1. Y4Te3Se3 (R3m): ML-r2SCAN+rVV10 average electron effective mass 0.63 m0